Sr4La15Zn3Ag6Pd6 (I4/mcm); ML-r²SCAN; ΔH_f: -0.43 eV atom⁻¹
K3Sc2P3O12 (P21/c); ML-r²SCAN; ΔH_f: -2.93 eV atom⁻¹